Approximate values from a learned model.

AlTi4C2Se [#187]; ML-r2SCAN; plasma frequency 3.0 eV
HfNb on amorphous ZrO2 with 4.5 O/nm² between them; ML-r2SCAN (remark: a learned potential made the glass); unrelaxed work of separation 3.8 J/m²
ZrAg on Cd2SeTe(001); ML-r2SCAN; interface energy -0.6 J/m²
Tm2GeTe4 [#13]; ML-DD-r2SCANH with spin-orbit coupling (remark: 4f levels left out); estimated band gap 1.3 eV
cubic ZnSe2(100) on InSe(0001) [P63/mmc]; ML-r2SCAN+rVV10 with HSE06 band edges; valence offset (film less substrate) 0.3 eV
junction between β-Al1.5In0.25Ga0.25O3 and β-Al0.25In0.25Ga1.5O3 on a (−201) β-Ga2O3 substrate; an ML model of a dielectric-dependent hybrid+SOC (remark: this method failed a lab check); hole barrier from the first layer into the second -0.3 eV
AlMn2Ge2 [#65]; ML-r2SCAN; estimated band gap 0.0 eV
nickel titanium [#51], (111)-oriented surface; ML-RPBE; adsorption energy of S by RPBE -2.7 eV
NbTi2Sb [#40]; ML-r2SCAN; plasma frequency 2.8 eV
amorphous Sb16Se84; ML-HSE06 (remark: a learned potential made the glass); estimated gap without tail states 1.6 eV
Cu4Zr3Ge2 [#189], neutral Zr monovacancy, Zr-rich; ML-r2SCAN; formation energy 3.2 eV
junction between AlAs0.0625P0.9375 and In0.1875Al0.8125P on a (001) AlAs0.75P0.25 substrate; ML-HSE06+SOC (remark: this method failed a lab check); electron barrier from the first layer into the second 0.2 eV
junction between AlAs and Al0.3125Ga0.6875As0.875P0.125 on a (001) GaAs substrate; ML-HSE06+SOC (remark: this method failed a lab check); electron barrier from the first layer into the second 0.2 eV
TiTa2GdCaSb3O15 [#5]; ML-r2SCAN; hole mass 2.9 m_e
junction between InAs0.1875P0.6875Sb0.125 and In0.6875Ga0.3125As0.75Sb0.25 on a (001) InAs substrate; ML-HSE06+SOC (remark: this method failed a lab check); electron barrier from the first layer into the second -0.2 eV
SrNb6In3B6Pb3 [I-4m2]; ML-PBEsol; shear modulus 45 GPa